Q: What does ML-HSE06 give for Lu2Mg3Si3SnO14 (P-3)?
A: The predicted band gap is 5.88 eV.

Q: What does ML-HSE06 give for As6H24C31N3O (P1)?
A: The predicted band gap is 1.20 eV.

Q: What does ML-HSE06 give for Fr2AgSb (Cmcm)?
A: The predicted band gap is 1.40 eV.

Q: What does ML-HSE06 give for CsRh4Mn3Ge (P4/nmm)?
A: The predicted band gap is 0.00 eV.

Task: estimate the ML-HSE06 result for B12H10N2O5 (P-1).
Answer: predicted band gap 4.87 eV

Task: estimate the ML-HSE06 result for Ba7HfAs3N3 (Pbcn).
Answer: predicted band gap 1.58 eV

Q: What does ML-HSE06 give for BaCaLaBiO6 (P-1)?
A: The predicted band gap is 3.66 eV.

Task: estimate the ML-HSE06 result for Y17MnGa5HfO36 (Cm).
Answer: predicted band gap 3.76 eV

Task: estimate the ML-HSE06 result for Si18Br11F (P21).
Answer: predicted band gap 1.74 eV

Task: estimate the ML-HSE06 with spin-orbit coupling result for Y3Al5V6CoPt2 (P4/mmm).
Answer: predicted band gap 0.00 eV

Task: estimate the ML-HSE06 result for Mg3ZnMo4F32 (P422).
Answer: predicted band gap 4.68 eV

Q: What does ML-HSE06 give for HfFeBN (P4/nmm)?
A: The predicted band gap is 0.00 eV.

Task: estimate the ML-HSE06 result for In3Be3S8 (I41/acd).
Answer: predicted band gap 0.00 eV

Task: estimate the ML-HSE06 result for Ca15OsO16 (Im-3m).
Answer: predicted band gap 3.37 eV

Task: estimate the ML-HSE06 result for AgTe2S (Cm).
Answer: predicted band gap 0.00 eV

Q: What does ML-HSE06 give for Y4Nb8NiGe9 (Pmm2)?
A: The predicted band gap is 0.00 eV.

Q: What does ML-HSE06 give for Ca(OH)F (P63mc)?
A: The predicted band gap is 7.09 eV.

Task: estimate the ML-G0W0 with spin-orbit coupling result for Sc2SbAsO8 (P2).
Answer: predicted band gap 5.08 eV

Task: estimate the ML-HSE06 result for CaTiN2 (I41/amd).
Answer: predicted band gap 0.53 eV

Task: estimate the ML-HSE06 result for Cs2BaI2Cl2 (I4/mmm).
Answer: predicted band gap 5.11 eV

Q: What does ML-HSE06 give for In3UTh2Se6 (C2/m)?
A: The predicted band gap is 0.12 eV.

Task: estimate the ML-HSE06 result for Ho7Cr7TeO23 (C2/m) (remark: 4f levels left out).
Answer: predicted band gap 1.00 eV

Q: What does ML-HSE06 give for NaLiSiPbO4 (P3121)?
A: The predicted band gap is 4.61 eV.

Q: What does ML-GW (G₀W₀@r²SCAN) give for BeZnSn2As4 (I-4)?
A: The predicted band gap is 1.18 eV.

Q: What does ML-HSE06 give for Bi2Te2S (Pnma)?
A: The predicted band gap is 0.93 eV.

Task: estimate the ML-G0W0 with spin-orbit coupling result for Sr3Y2Sc4Se12 (C2/m).
Answer: predicted band gap 2.40 eV

Task: estimate the ML-HSE06 result for ScIn31O48 (R3).
Answer: predicted band gap 2.77 eV

Q: What does ML-HSE06 give for K3Ag2GeF9 (Cm)?
A: The predicted band gap is 3.68 eV.

Task: estimate the ML-HSE06 result for CuAsTe2 (Cc).
Answer: predicted band gap 0.44 eV

Q: What does ML-G0W0 with spin-orbit coupling give for CaLa2Ta2O9 (I4/mmm)?
A: The predicted band gap is 4.68 eV.

Q: What does ML-HSE06 give for Co3Al4Si2 (C2)?
A: The predicted band gap is 0.00 eV.

Task: estimate the ML-HSE06 result for Rb4Co3CeO8 (R-3m).
Answer: predicted band gap 1.94 eV